# Surrogate-model predictions for real and hypothetical materials (not simulated directly)

[ML-r2SCAN] Al10PdSr3O20 (space group C2/m): electronic dielectric constant = 3.22
[ML-r2SCAN with HSE06 band edges] V2Ca2O7 (space group C2/m), Mo_V defect, in the growth environment that most promotes this defect (remark: further charges may be stable): defect formation energy E^f for a mid-gap Fermi level = -0.61 eV